| crystal | theory | remark | ideal work of separation (W<sub>sep</sub>) [J/m2] |
|---|---|---|---|
| R-3m Al<sub>4</sub>C<sub>3</sub>(0001) with a Fm-3m Al(100) overlayer | ML-r²SCAN+rVV10 | this method failed a lab check | 0.86 |
| Im-3m V(100) on Pm-3m SrZrO3(100) | ML-r²SCAN+rVV10 | this method failed a lab check | 2.67 |